Estimated by a model fitted to DFT

At the surrogate HSE06 level, a complex of arsenic substituting for nitrogen and yttrium on the aluminum site in wurtzite AlN shows a binding energy of the +4 complex of 0.96 eV.
According to ML-HSE06, the In_Ti-Y_Ti pair in anatase TiO2 has a binding energy of the complex formed via In_Ti(-1) + Y_Ti(+1) → In_Ti–Y_Ti(0) of 0.37 eV.
According to ML-estimated HSE06, Ti on the Si sublattice directly beside Al on the C sublattice in 4H-SiC has a defect-pair binding energy for Al_C(+1) + Ti_Si(0) → Al_C–Ti_Si(+1) of 0.75 eV.
At the ML-HSE06 level, interstitial nickel beside calcium at a hafnium site in monoclinic HfO2 shows a binding energy when E_F lies at the conduction band's bottom of -0.06 eV.
According to estimated HSE06, a nearest-neighbor pair of an O atom at an interstitial site and K in place of one B atom in bulk hexagonal BN has a complex binding energy for total charge +2 of 2.59 eV.
According to ML-estimated HSE06, the Zr_Ga-O_i complex in crystalline InGaZnO4, with Ga and Zn ordered in rows has a binding energy (positive if they attract) (Zr_Ga(+1) + O_i(0) → Zr_Ga–O_i(+1)) of 0.31 eV.
According to ML-HSE06, a complex of Au in place of one Si atom and a N atom at an interstitial site in Si-I has a binding energy associated with Au_Si(-1) + N_i(0) → Au_Si–N_i(-1) of 1.41 eV.
According to ML-estimated HSE06, Mg occupying one Zn site and Mg occupying one Zn site on neighbouring sites in wurtzite ZnO has a reaction energy gain for Mg_Zn(0) + Mg_Zn(0) → Mg_Zn–Mg_Zn(0) of -0.01 eV.